ML estimates for real and hypothetical materials

ML-r²SCAN run on a-SiO2/(Pr,Hg)Ox/a-HfO2 (Pr:Hg = 50:50 in the interlayer) (remark: a learned potential made the glass; this method failed a lab check; the HfO2 is largely crystalline) finished: Vt shift = -0.757 V
ML-r²SCAN run on a-SiO2/(Nb,W)Ox/a-HfO2 (Nb:W = 75:25 in the interlayer) (remark: a learned potential made the glass; this method failed a lab check; the HfO2 is largely crystalline) finished: Vt shift = -0.226 V
ML-r²SCAN run on a-SiO2/(Ho,Ca)Ox/a-HfO2 (Ho:Ca = 75:25 in the interlayer) (remark: a learned potential made the glass; this method failed a lab check; the HfO2 is largely crystalline) finished: Vt shift = -0.503 V
ML-r²SCAN run on amorphous SiO2/HfO2 with an oxide layer of 75% Mg and 25% Bi (remark: a learned potential made the glass; this method failed a lab check; the HfO2 is largely crystalline) finished: Vt shift = -0.520 V